Surrogate-model predictions

We ran surrogate hybrid DFT (HSE06) on a pair made of the C interstitial and the Cr interstitial (C_i–Cr_i) in monoclinic HfO2 (P21/c) (remark: shallow levels aren't counted) and found that its transition level above valence band (+5/+2) is 2.37 eV. We ran estimated hybrid DFT (HSE06) on interstitial Cu next to interstitial F in α-Al2O3 (R-3c) (remark: shallow levels aren't counted) and found that its transition level above valence band (0/-2) is 7.54 eV. We ran ML-hybrid DFT (HSE06) on a pair made of a B substitutional on Si and a Ge substitutional on Si (B_Si–Ge_Si) in 3C-SiC (F-43m) (remark: shallow levels aren't counted) and found that its transition level below conduction band (0/-1) is 1.83 eV. When Cu migration by the interstitial mechanism in GaN (P63mc) (wurtzite, charge +2) is calculated with ML-predicted hybrid DFT (HSE06), the migration barrier is 0.95 eV.